Estimated by a model fitted to DFT

[surrogate HSE06] wurtzite AlN, Na_Al substitutional defect paired with substitutional As on the N site at nearest-neighbour distance (remark: shallow levels aren't counted): ε(-1/-2) above the valence band maximum = 3.05 eV
[surrogate HSE06] theta-Al2O3, Ta_Al substitution beside an Ag_Al substitution (remark: shallow levels aren't counted): transition level for -1/-2 relative to the VBM = 5.95 eV
[estimated HSE06] monoclinic HfO2, complex of interstitial beryllium and interstitial hydrogen (remark: shallow levels aren't counted): transition level above valence band (+1/-1) = 4.88 eV
[estimated HSE06] InGaZnO4 (P2/m), Ba on Zn's site next to interstitial Cr, an ordered alloy (remark: shallow levels aren't counted): E(+1/0) − E_VBM = 2.77 eV